PtSb2S4 [P4/ncc] | ML-HSE06 | D_calc: 5.46 g cm⁻³
CdIn2LuS7Y [No. 2] | ML-r²SCAN | D_calc: 4.84 g cm⁻³